Learned estimates of DFT results for possibly hypothetical materials (not first-principles results).

When the bismuth–titanium anti-site defect pair in TiBi in P6$_{3}$/mmc, hexagonal (charge: 0) is calculated with ML-DFT-r2SCAN, the antisite pair formation energy (nearby sites) is 4.03 eV.